# ML estimates for real and hypothetical materials (not simulated directly)

crystal	symmetry	method	Debye temperature [K]
Ca3RhIr2In3	P-62m	ML-r²SCAN	237
Al₂La₂Pd₄Si	P3m1	ML-r²SCAN	255
CuScSiTe₄	I-4	ML-r²SCAN+rVV10	177
Ag2GeSe2S	Cmc21	ML-r²SCAN	178